Estimates for ideal, clean interfaces

| compound | theory | remark | work of separation [J/m²] |
|---|---|---|---|
| P42/nmc Nb4O5(100) on P213 OsSi(110) | ML-estimated r2SCAN+rVV10 | this method failed a lab check: work of separation | 4.4 |
| WC-type MoP(0001) on cubic CeO2(110) | ML-estimated r2SCAN+rVV10 | this method failed a lab check: work of separation | 2.39 |
| δ-NbN(100) on rock-salt NdTe(100) | ML-estimated r2SCAN+rVV10 | - | 1.32 |
| orthorhombic V3B4(110) on tetragonal ThOSe(001) | ML-estimated r2SCAN+rVV10 | this method failed a lab check: work of separation | 1.07 |
| tetragonal Sn(110) on rhombohedral Bi4Te3(10-11) | ML-estimated r2SCAN+rVV10 | this method failed a lab check: work of separation | 0.73 |
| Pmmn CuTe(001) on Pna21 ZnSiN2(100) | ML-estimated r2SCAN+rVV10 | this method failed a lab check: work of separation | 0.43 |
| fcc Pd(110) on orthorhombic CaTiO3(100) | ML-estimated r2SCAN+rVV10 | this method failed a lab check: work of separation | 1.37 |
| monoclinic TiS3(001) on trigonal SrZn2As2(10-11) | ML-estimated r2SCAN+rVV10 | - | 0.46 |